| Formula | Symmetry | Method | E$_{onset}$ (direct absorption, α = 1/μm) [eV] |
|---|---|---|---|
| AlLaO$_6$SrTi | F-43m, #216 | ML-r2SCAN shifted to the HSE06 gap | 4.63 |